ML estimates for real and hypothetical materials (not first-principles results)

ML-HSE06, on the structure from r2SCANh gives Ag2Ti3O7 (#11) an ion-clamped dielectric constant from the HSE06 hybrid functional of 5.04.